# Surrogate-model predictions for known or invented materials (not calculations)

compound	space group	theory	result
Ag1 Ca1 Cu2 In3 Y2	Amm2, orthorhombic	ML-r²SCAN	reflectivity for light of wavelength 650 nm 57.9 %
Br2 Cl8 K1 O2 Rb1	P3$_1$21, trigonal	ML-DD-r2SCANH with spin-orbit coupling	energy by which the lowest direct gap exceeds the band gap with the DD-r2SCANH functional 0.019 eV
Ba2 S3 Sr1	Immm, orthorhombic	ML-r2SCAN + SOC	spin-splitting parameter α of the valence band 0.0000 eV Å
Cl8 Gd3 Po2 Sc1	C2/c, monoclinic	ML-r²SCAN	lattice vibrational free energy at 1000 K -466 meV/atom